Interstitial Si in NaLi3Si6 (space group P62) (in the growth that favours it most) was studied in ML-r2SCAN with HSE06 band edges (remark: further charges may be stable), where its formation energy with Fermi level in mid gap equals 2.06 eV.
Within ML-r2SCAN+rVV10, Pt (111) in contact with RuSi (110) (remark: this method failed a lab check) is found to have a work of separation of 4.24 J/m².
Within ML-r2SCAN+rVV10 with HSE06 band edges, MoSe2 (0001) (P63/mmc) on Ag2O (111) (Pn-3m) is found to have a valence offset (film less substrate) of -0.09 eV.
Ti4Hf2Rb4S5N5 (space group Amm2, orthorhombic) was studied in ML-DFT-r2SCAN, where its predicted band gap equals 0.00 eV.
Within ML-r2SCAN with hybrid band edges, the 4H-SiC–a-Ta0.8Sb0.2O2.5 interface (remark: a learned potential made the glass; this method failed a lab check) is found to have an electron barrier of 0.46 eV.
Within ML-DFT-r2SCAN, NiSc3O (space group Cm, monoclinic) is found to have a predicted band gap of 0.00 eV.
Within ML-r2SCAN+rVV10, La4O4Se3 (110) (Amm2) deposited on Mg2Si (110) (Fm-3m) (remark: this method failed a lab check) is found to have a work of separation of 1.32 J/m².
Within ML-DFT-r2SCAN, the a-Al2O3–TcY interface (remark: a learned potential made the glass) is found to have a unrelaxed work of separation of 2.99 J/m².